# Machine-learning estimates for materials that may not exist

ML-r²SCAN with HSE06 band edges run on Pt₇Cu contact to Si(001), with interfacial Se (remark: this method failed a lab check) finished: Schottky barrier height for electrons = 0.47 eV
ML-r²SCAN with HSE06 band edges run on YZn3 on O-terminated diamond(110) (remark: this method failed a lab check) finished: Schottky barrier height for electrons = 3.64 eV
ML-r²SCAN with HSE06 band edges run on MgAu contact to AlGaN₂(000-1) (remark: this method failed a lab check) finished: Schottky barrier height for electrons = 2.10 eV
ML-r²SCAN with HSE06 band edges run on MoNi4 on Si(001) (remark: this method failed a lab check) finished: Schottky barrier height for electrons = 0.55 eV
ML-r²SCAN with HSE06 band edges run on ZrPt₃ contact to AlGaN₂(000-1) (remark: this method failed a lab check) finished: Schottky barrier height for electrons = 2.33 eV
ML-r²SCAN with HSE06 band edges run on Re contact to H-terminated diamond(001) (remark: this method failed a lab check) finished: Schottky barrier height for electrons = 4.83 eV
ML-r²SCAN with HSE06 band edges run on LaCu₂ contact to GaAs(110) (remark: this method failed a lab check) finished: Schottky barrier height for electrons = 0.55 eV
ML-r²SCAN with HSE06 band edges run on TiPdGe on Si(001), with segregated O (remark: this method failed a lab check) finished: Schottky barrier height for electrons = 0.41 eV
ML-r²SCAN with HSE06 band edges run on ZrZn2 on diamond(001) (remark: this method failed a lab check) finished: Schottky barrier height for electrons = 4.03 eV
ML-r²SCAN with HSE06 band edges run on NbCr₂ contact to Si(110) (remark: this method failed a lab check) finished: Schottky barrier height for electrons = 0.42 eV
ML-r²SCAN with HSE06 band edges run on La₄Sb₃ contact to AlN(000-1) (remark: this method failed a lab check) finished: Schottky barrier height for electrons = 2.75 eV
ML-r²SCAN with HSE06 band edges run on AuGa₂ contact to AlN(10-10) (remark: this method failed a lab check) finished: Schottky barrier height for electrons = 2.62 eV
ML-r²SCAN with HSE06 band edges run on TaNi₂ contact to AlN(0001) (remark: this method failed a lab check) finished: Schottky barrier height for electrons = 2.88 eV
ML-r²SCAN with HSE06 band edges run on LaCu₂ contact to ZnS(110) (remark: this method failed a lab check) finished: Schottky barrier height for electrons = 0.96 eV
ML-r²SCAN with HSE06 band edges run on CoGa₃ contact to H-terminated diamond(111) (remark: this method failed a lab check) finished: Schottky barrier height for electrons = 4.82 eV
ML-r²SCAN with HSE06 band edges run on Ti₅Si₃ contact to GaN(000-1) (remark: this method failed a lab check) finished: Schottky barrier height for electrons = 0.80 eV
ML-r²SCAN with HSE06 band edges run on ScCu₂Ga contact to 4H-SiC(000-1) (remark: this method failed a lab check) finished: Schottky barrier height for electrons = 1.16 eV
ML-r²SCAN with HSE06 band edges run on Nb₃In contact to Ge(001) (remark: this method failed a lab check) finished: Schottky barrier height for electrons = 0.50 eV
ML-r²SCAN with HSE06 band edges run on VPd₃ contact to Ga₂AsP(001) (remark: this method failed a lab check) finished: Schottky barrier height for electrons = 1.13 eV
ML-r²SCAN with HSE06 band edges run on HfRh contact to GaN(10-10) (remark: this method failed a lab check) finished: Schottky barrier height for electrons = 0.65 eV
ML-r²SCAN with HSE06 band edges run on ErH₂ contact to AlSb(001) (remark: this method failed a lab check; 4f levels left out) finished: Schottky barrier height for electrons = 0.65 eV
ML-r²SCAN with HSE06 band edges run on ScCu contact to Si(111), with interfacial Ir (remark: this method failed a lab check) finished: Schottky barrier height for electrons = 0.24 eV
ML-r²SCAN with HSE06 band edges run on ReB₂ contact to GaAs(001) (remark: this method failed a lab check) finished: Schottky barrier height for electrons = 0.63 eV
ML-r²SCAN with HSE06 band edges run on Au3In on AlP(110) (remark: this method failed a lab check) finished: Schottky barrier height for electrons = 1.07 eV